| formula | functional | remark | n-type barrier height [eV] |
|---|---|---|---|
| YRh contact to gallium phosphide (100) | ML-r²SCAN with HSE06 band edges | this method failed a lab check | 0.89 |